Machine-learning estimates, not calculations

Calculations on Fm-3m PbS(110) on Fm-3m Cs2TeCl6(110) with ML-estimated r2SCAN+rVV10 yield a separation work of 0.3 J m-2.

With ML-estimated r2SCAN+rVV10, we obtain for rhombohedral Ba2NF(0001)/rhombohedral TlSbTe2(01-12) a separation work of 0.5 J m-2.

With ML-estimated r2SCAN+rVV10, we obtain for rhombohedral GaF3(10-14)/SiO2(100) [I-42d] a separation work of 2.2 J m-2.

Calculations on Pm-3m PrMg(110) on F-43m ZnSe(100) with ML-estimated r2SCAN+rVV10 (remark: this method failed a lab check: work of separation) yield a separation work of 1.8 J m-2.

Calculations on trigonal InSiTe3(0001)/trigonal Tm2O2S(0001) with ML-estimated r2SCAN+rVV10 yield a separation work of 0.3 J m-2.

With ML-estimated r2SCAN+rVV10, we obtain for tetragonal Hf3Si2(100)/hexagonal Na3As(10-10) (remark: this method failed a lab check: work of separation) a separation work of 1.6 J m-2.

Calculations on hexagonal Pd2Ge(10-10)/cubic InSb(110) with ML-estimated r2SCAN+rVV10 (remark: this method failed a lab check: work of separation) yield a separation work of 1.6 J m-2.

With ML-estimated r2SCAN+rVV10, we obtain for cubic ScPt(110)/chalcopyrite AgAlTe2(101) (remark: this method failed a lab check: work of separation) a separation work of 1.4 J m-2.

With ML-estimated r2SCAN+rVV10, we obtain for Pb(111) on top of polar orthorhombic hafnia-type HfO2(100) (remark: this method failed a lab check: a work of adhesion's change between two substrates) an ideal work of separation (W_sep) of 0.5 J m-2.

With ML-estimated r2SCAN+rVV10, we obtain for tetragonal Zr3Si(100)/cubic ZrRh3(100) a separation work of 4.9 J m-2.

With ML-estimated r2SCAN+rVV10, we obtain for tetragonal ZrSiS(001)/hexagonal BN(0001) (remark: this method failed a lab check: work of separation) a separation work of 0.3 J m-2.

With ML-estimated r2SCAN+rVV10, we obtain for tetragonal Nb3Si2(100)/cubic CoGa(110) a separation work of 3.4 J m-2.